Q: What does ML-r²SCAN+rVV10 give for LiGaO2(100) with an AgMg(110) overlayer (remark: this method failed a lab check)?
A: The work of separation (WoS) is 1.78 J/m².

Q: What does ML-r2SCAN give for tetragonal HfVAs (110) in P4/nmm?
A: The work function φ is 3.84 eV.

Task: estimate the ML-r2SCAN result for orthorhombic PtCa3P2 in Pnma.
Answer: modulus of elasticity in shear 36.3 GPa

Q: What does ML-r2SCAN give for Li3Cu3Pd13PtAu3 in Cm?
A: The unscreened plasma frequency is 3.78 eV.

Task: estimate the ML-r²SCAN with HSE06 band edges result for As on the Si site in trigonal ordered Ge0.75Si0.25O2 in P3_221 (in the growth that favours it most) (remark: further charges may be stable).
Answer: defect formation energy at mid-gap 0.24 eV

Q: What does ML-r²SCAN+rVV10 give for monoclinic ordered SiSe0.5S1.5 in C2 (temperature: 300)?
A: The direction-averaged phonon thermal conductivity of the isotopically pure crystal at 300 K from the Boltzmann transport equation with r2SCAN is 10.9 W m⁻¹ K⁻¹.

Task: estimate the ML-HSE06 result for AgZn2AlSe4 in I-42m.
Answer: ε_inf 6.01

Task: estimate the ML-HSE06 result for Hf3AsN in Cmcm.
Answer: estimated E_g 0.00 eV

Task: estimate the ML-r2SCAN result for hexagonal PdScP in P6_3/mmc.
Answer: electrical resistivity at 300 K 46.4 μΩ cm

Q: What does ML-r²SCAN+U give for monoclinic V3CsGeO9 in C2?
A: The static k value is 8.4.

Q: What does an ML model of a dielectric-dependent hybrid with spin–orbit coupling give for CaHfO3/KTa0.5Nb0.5O3 on KTaO3(001) (remark: this method failed a lab check)?
A: The conduction band offset (KTa0.5Nb0.5O3 relative to CaHfO3) is -3.08 eV.

Task: estimate the ML-r2SCAN result for cubic Ru2Ho2O7 in Fd-3m (remark: without LO-TO splitting).
Answer: top zone-centre optical mode 711 cm^-1

Q: What does ML-RPBE give for tetragonal Ga2NbGe (116) in I-4m2?
A: The E_ads(O) from RPBE is -0.61 eV.

Task: estimate the ML-r²SCAN+rVV10 result for bilayer FeGaSe3 (remark: this method failed a lab check).
Answer: interlayer separation energy 0.275 J/m²

Task: estimate the ML-r²SCAN+rVV10 result for Bi4ReBr4 in P4/ncc.
Answer: hole effective mass m_h* 1.94 mₑ

Q: What does ML-r²SCAN+rVV10 with HSE06 band edges give for Ir(100)/ML arsenene (remark: this method failed a lab check)?
A: The n-type Schottky barrier is 0.95 eV.